The ML-estimated Debye temperature of In2 Pd1 is 249 K.
The ML-estimated volume per atom of trigonal I1 Li3 O5 (P3_1, no. 144) is 9.78 Å^3.
The ML-estimated Debye temperature of As1 Mn1 Nb1 Ni1 P1 is 448 K.
The ML-estimated volume per atom of Pb0.846Cd0.094Au1.94Ag0.12 is 20.3 Å^3.
The ML-estimated highest phonon frequency of Al0.5Sc0.5N is 724 cm⁻¹.
The ML-estimated lattice constant c of tetragonal Y0.2Yb0.8PO4 (space group I4_1/amd, no. 141) is 9.10 Å.
The ML-estimated melting point T_m of Cu2 S5 is 748 K.
The ML-estimated bulk modulus B of O10 P4 Tl1 is 23 GPa.
The ML-estimated hardness of orthorhombic Co2 Hf1 Pt1 Rh2 Si3 (Amm2, no. 38) is 5.4 GPa.
The ML-estimated highest phonon frequency of TiSbBi0.3La0.7PbO6 is 750 cm⁻¹.
The ML-estimated Debye temperature of cubic Pb1 S1 Sn1 Te1 (Fm-3m, no. 225) is 189 K.
The ML-estimated bulk modulus B of Ba2 K4 P7 Sc4 is 38 GPa.